Surrogate-model predictions

ML-estimated DFT-r2SCAN run on tetragonal zirconia, migration of the ruthenium interstitial, charge state +3 finished: migration barrier = 2.69 eV
estimated DFT-HSE06 run on β-silicon nitride, gallium–vacancy defect pair (GaSi–VSi) finished: binding energy (positive if they attract) (Fermi level at mid-gap) = -0.79 eV
ML-estimated DFT-HSE06 run on zircon-type ZrSiO4, v_O-mediated S_O diffusion, charge state +2 finished: migration barrier = 2.38 eV
estimated DFT-HSE06 run on HfZrO4 (Pc), Ag on Zr's site next to B on Hf's site, an ordered alloy finished: binding energy (positive if they attract) (Fermi level at the host's own trapped hole's level) = 1.12 eV